Estimates for ideal, clean interfaces

P63/mmc Ti(0001) on R-3m PtCoO2(11-20) was studied in surrogate r2SCAN+rVV10, where its work of separation equals 5.16 J/m². Within surrogate r2SCAN+rVV10, TiSe(10-10) covered by Pt2Ge(10-11) is found to have a work of separation of 2.03 J/m². Within surrogate r2SCAN+rVV10, Bi2GeTe4(0001) covered by Nd2O3(0001) is found to have a work of separation of 0.28 J/m². Within surrogate r2SCAN+rVV10, Nb3Al2C(100) covered by Co2Si(100) is found to have a work of separation of 5.44 J/m². Sc3InN(110) covered by Nb5Ge3(110) was studied in surrogate r2SCAN+rVV10, where its work of separation equals 2.5 J/m². Within surrogate r2SCAN+rVV10, TaC(100) covered by CoSi2(111) is found to have a work of separation of 2.31 J/m². ZnO(10-10) covered by Zn(0001) was studied in surrogate r2SCAN+rVV10 (remark: this method failed a lab check: work of separation), where its work of separation equals 1.21 J/m². Within surrogate r2SCAN+rVV10, MnBi(10-10) covered by ThP(100) is found to have a work of separation of 0.98 J/m². Within surrogate r2SCAN+rVV10, ZrS(001) covered by TaNi2(001) is found to have a work of separation of 1.98 J/m². MnPt(001) covered by Ag3Sn(100) was studied in surrogate r2SCAN+rVV10, where its work of separation equals 2.69 J/m². Pm-3m PrB6(111) on P63/mmc Sc2O2S(0001) was studied in surrogate r2SCAN+rVV10 (remark: this method failed a lab check: work of separation), where its work of separation equals 0.98 J/m². BaSiN2(010) covered by CuGaSe2(110) was studied in surrogate r2SCAN+rVV10, where its work of separation equals 0.46 J/m². Within surrogate r2SCAN+rVV10, Pb(110) covered by Mo5Si3(110) is found to have a work of separation of 2.06 J/m². Within surrogate r2SCAN+rVV10, Fm-3m HoS(100) on Pm-3m ScRh3(100) is found to have a work of separation of 3.09 J/m². Within surrogate r2SCAN+rVV10, Fm-3m LaSb(100) on I4/mmm TaNi2(112) is found to have a work of separation of 2.43 J/m². Within surrogate r2SCAN+rVV10, Bi(0001) in contact with Ta-terminated TaN(10−11) (tungsten carbide type) (remark: this method has passed no lab check, and failed one on pairs that react) is found to have a work of separation of 1.57 J/m². I4/mcm Ta2Ni(101) on P63/mmc Sm(0001) was studied in surrogate r2SCAN+rVV10, where its work of separation equals 3.38 J/m². Within surrogate r2SCAN+rVV10, PtSb(10-10) covered by Cu3Sn(001) is found to have a work of separation of 1.85 J/m². TbTe(100) covered by NbTe4(100) was studied in surrogate r2SCAN+rVV10, where its work of separation equals 0.85 J/m². Within surrogate r2SCAN+rVV10, Pm-3m Cu3Au(111) on Pnma LaGaO3(110) (remark: this method failed a lab check: work of separation) is found to have a work of separation of 0.94 J/m². Within surrogate r2SCAN+rVV10, Fm-3m PbS(100) on P42/ncm AuI(001) is found to have a work of separation of 0.26 J/m². Within surrogate r2SCAN+rVV10, tetragonal YSi2(001) covered by HfN(100) is found to have a work of separation of 2.04 J/m². PdTe(0001) covered by ZrTe2(0001) was studied in surrogate r2SCAN+rVV10, where its work of separation equals 1.22 J/m². Within surrogate r2SCAN+rVV10, Na2S(111) covered by hexagonal YSi2(11-20) (remark: this method failed a lab check: work of separation) is found to have a work of separation of 0.45 J/m². Pmmn Cu3Al(100) on R-3c NdAlO3(10-11) was studied in surrogate r2SCAN+rVV10 (remark: this method failed a lab check: work of separation), where its work of separation equals 1.08 J/m². Within surrogate r2SCAN+rVV10, ScB12(111) covered by PtSn2(111) is found to have a work of separation of 1.8 J/m². SrGeO3(11-1) covered by t-HfO2(001) was studied in surrogate r2SCAN+rVV10, where its work of separation equals 1.3 J/m². Within surrogate r2SCAN+rVV10, NbSe2(0001) covered by Cr3Si(111) is found to have a work of separation of 2.58 J/m². Within surrogate r2SCAN+rVV10, NaCl(110) covered by ZnGeP2(110) is found to have a work of separation of 0.65 J/m². Within surrogate r2SCAN+rVV10, I4/mmm WSi2(110) on P63/mmc K3Sb(0001) (remark: this method failed a lab check: work of separation) is found to have a work of separation of 0.83 J/m². Within surrogate r2SCAN+rVV10, Xe(110) covered by TiSi2(001) (Fddd) (remark: this method failed a lab check: work of separation) is found to have a work of separation of 0.25 J/m². NaInSe2(11-20) covered by ZrC(100) was studied in surrogate r2SCAN+rVV10 (remark: this method failed a lab check: work of separation), where its work of separation equals 0.7 J/m².